ML estimates for known or invented materials (not calculations):

With ML-r2SCAN+rVV10, we obtain for monolayer MoSe2 on NbSe2 a unrelaxed work of separation of 0.32 J/m².

Calculations on the NiAl(110)/InSe monolayer contact with ML-r2SCAN+rVV10 yield a unrelaxed work of separation of 0.37 J/m².

Calculations on monolayer α-In2Se3 (octahedral In down) on Co(10-10) with ML-r2SCAN+rVV10 yield a unrelaxed work of separation of 3.11 J/m².

Calculations on the Nb(110)/PtTe₂ monolayer contact with ML-r2SCAN+rVV10 yield a unrelaxed work of separation of 2.02 J/m².

With ML-r2SCAN+rVV10, we obtain for the Ir(110)/HfSe₂ monolayer contact a unrelaxed work of separation of 1.63 J/m².

With ML-r2SCAN+rVV10, we obtain for monolayer WSe2 on CoSi2(110) a unrelaxed work of separation of 0.51 J/m².

With ML-r2SCAN+rVV10, we obtain for the Pd(100)/α-In₂Se₃ monolayer (octahedral In down) contact a unrelaxed work of separation of 2.12 J/m².

With ML-r2SCAN+rVV10, we obtain for the ZrSiSe/HfSe₂ monolayer contact a unrelaxed work of separation of 0.26 J/m².

With ML-r2SCAN+rVV10, we obtain for the RhTe₂/ZrSe₂ monolayer contact a unrelaxed work of separation of 0.30 J/m².

Calculations on the AuIn₂(111)/ZrS₃ monolayer contact with ML-r2SCAN+rVV10 yield a unrelaxed work of separation of 0.45 J/m².

Calculations on the As(0001)/BiOBr monolayer contact with ML-r2SCAN+rVV10 yield a unrelaxed work of separation of 0.24 J/m².

Calculations on monolayer ZrSe3 on TiS2 with ML-r2SCAN+rVV10 yield a unrelaxed work of separation of 0.30 J/m².

With ML-r2SCAN+rVV10, we obtain for the HfSiS/WSSe monolayer (Se side down) contact a unrelaxed work of separation of 0.30 J/m².

Calculations on the Ti(11-20)/WSe₂ monolayer contact with ML-r2SCAN+rVV10 yield a unrelaxed work of separation of 1.73 J/m².

With ML-r2SCAN+rVV10, we obtain for the Cr(110)/Bi₂Se₃ monolayer contact a unrelaxed work of separation of 5.02 J/m².

Calculations on the NiSi₂(111)/arsenene monolayer contact with ML-r2SCAN+rVV10 yield a unrelaxed work of separation of 0.73 J/m².

With ML-r2SCAN+rVV10, we obtain for the CoSi₂(111)/SnS₂ monolayer contact a unrelaxed work of separation of 0.90 J/m².

With ML-r2SCAN+rVV10, we obtain for the Ta(111)/MoTe₂ monolayer contact a unrelaxed work of separation of 1.62 J/m².

With ML-r2SCAN+rVV10, we obtain for the Pb(111)/MoSSe monolayer (S side down) contact a unrelaxed work of separation of 0.46 J/m².

Calculations on monolayer MoSSe (Se side down) on Mg(10-10) with ML-r2SCAN+rVV10 yield a unrelaxed work of separation of 0.53 J/m².

With ML-r2SCAN+rVV10, we obtain for the HfN(100)/BiOBr monolayer contact a unrelaxed work of separation of 0.97 J/m².

Calculations on the In(101)/HfSe₂ monolayer contact with ML-r2SCAN+rVV10 yield a unrelaxed work of separation of 0.48 J/m².

With ML-r2SCAN+rVV10, we obtain for the Bi(01-12)/h-BN monolayer contact a unrelaxed work of separation of 0.27 J/m².

With ML-r2SCAN+rVV10, we obtain for the W(110)/MoS₂ monolayer contact a unrelaxed work of separation of 1.91 J/m².